In place of calculations or measurements, all entries below give a machine-learned model's estimate of what the named method would yield. Some random noise has been added.

In the case of an interface holding B at a dose of 9.6e14 cm^-2 between Pd(111) and HfO2(210) (polar orthorhombic hafnia type) (remark: not checked against measurements), the relaxed separation work from ML-r2SCAN is 1.3 J m-2.
ML-r2SCAN+rVV10 | the Pt(111)/A-type sesquioxide-type La2O3(0001) interface with a sheet density of 9.6e14 F atoms per cm² (remark: this method failed a lab check: a work of adhesion's change between two substrates) | relaxed work of adhesion | 1.26 J m-2
The ML-r2SCAN result for the work of separation after relaxation of the Cd(0001)/FeSi-type RhSi(001) interface after the addition of a sheet density of 3.7e14 N atoms per cm² (remark: not checked against measurements) is about 0.9 J m-2.
Evaluating the work of separation (relaxed, with the impurity staying on whichever surface gives the lower energy) for a film of Al3Sc(111) on TiSi2(111) (C49 type) with 12.6 atoms/nm² of H at the interface (remark: this method has passed no lab check, and failed one on pairs that react) with ML-r2SCAN+rVV10 gives 1.19 J m-2.
